Machine-learning estimates, not calculations

compound  functional  remark  interfacial work of separation [J m⁻²]
protactinium nitride (111)/Ru$_5$Si$_3$ (010)  ML-r2SCAN+rVV10  -  4.86
NbAu$_2$ (10$\bar{1}$0)/titanium (10$\bar{1}$0)  ML-r2SCAN+rVV10  -  4.72
Pnma IrGe(101) on Im-3m Mo(100)  ML-r2SCAN+rVV10  -  4.63
potassium chloride (110)/zinc hexafluorostannate (01$\bar{1}$2)  ML-r2SCAN+rVV10  -  0.5
La(111) on TiSi-ended Ti5Si3(0001) (Mn5Si3 structure)  ML-r2SCAN+rVV10  this method has passed no lab check, and failed one on pairs that react  2.59
TiIr$_3$ (111)/SrCu$_2$O$_2$ (100)  ML-r2SCAN+rVV10  this method failed a lab check: work of separation  2.06
SrPd$_2$ (100)/Co$_2$MnGe (110)  ML-r2SCAN+rVV10  -  2.7
Pm-3m Fe4N(111) on Pm-3m ZrRh3(100)  ML-r2SCAN+rVV10  -  4.78
nickel (100)/BaAgP (10$\bar{1}$0)  ML-r2SCAN+rVV10  this method failed a lab check: work of separation  2.17
MnPd (110)/erbium (0001)  ML-r2SCAN+rVV10  -  3.2
bismuth (0001)/neodymium oxytelluride (103)  ML-r2SCAN+rVV10  this method failed a lab check: work of separation  0.4
dititanium oxide (01$\bar{1}$1)/Nb$_5$Se$_4$ (110)  ML-r2SCAN+rVV10  -  1.98
Fd-3m YPt2(110) on P63/mmc Cr2AlC(0001)  ML-r2SCAN+rVV10  -  4.02
dinickel germanide (100)/PdCoO$_2$ (0001)  ML-r2SCAN+rVV10  -  4.16
Im-3m W(110) on P2/c InNbO4(110)  ML-r2SCAN+rVV10  this method failed a lab check: work of separation  1.98
AgMg (110) on top of Ca-terminated calcium titanate (010)  ML-r2SCAN+rVV10  this method failed a lab check: a work of adhesion's change between two substrates  0.95
rubidium telluride (110)/strontium stannate (001)  ML-r2SCAN+rVV10  -  0.82
titanium diboride (0001)/boron suboxide (10$\bar{1}$1)  ML-r2SCAN+rVV10  this method failed a lab check: work of separation  5.77
niobium disilicide (10$\bar{1}$0)/gallium phosphide (110)  ML-r2SCAN+rVV10  this method failed a lab check: work of separation  1.66
fcc cobalt (110)/HfRu (110)  ML-r2SCAN+rVV10  -  4
P4/mbm Mo3B2(110) on I4/mcm Ta2Ni(110)  ML-r2SCAN+rVV10  -  6.03
niobium (110) on top of diamond-structured carbon (110)  ML-r2SCAN+rVV10  this method failed its lab check  5.67
nickel disilicide (111)/lithium bromide (100)  ML-r2SCAN+rVV10  this method failed a lab check: work of separation  0.28
F-43m SiGe(110) on F-43m ScPtSb(110)  ML-r2SCAN+rVV10  -  1.97
tungsten carbide (10$\bar{1}$0)/barium hydride chloride (101)  ML-r2SCAN+rVV10  this method failed a lab check: work of separation  0.9
SrHg (100)/fcc cobalt (100)  ML-r2SCAN+rVV10  -  2.15
Sr$_4$As$_2$O (001)/strontium molybdate (101)  ML-r2SCAN+rVV10  -  0.9
Im-3m K(100) on P-43m Cu3TaS4(100)  ML-r2SCAN+rVV10  this method failed a lab check: work of separation  1.01
antimony (01$\bar{1}$5)/CaPtO$_3$ (010)  ML-r2SCAN+rVV10  this method failed a lab check: work of separation  2.18
boron arsenide (100)/hafnium germanate (001)  ML-r2SCAN+rVV10  -  1.93
SrMg (110)/ScPt (111)  ML-r2SCAN+rVV10  -  2.31
YPd$_3$ (100)/lithium orthotantalate (001)  ML-r2SCAN+rVV10  this method failed a lab check: work of separation  1.57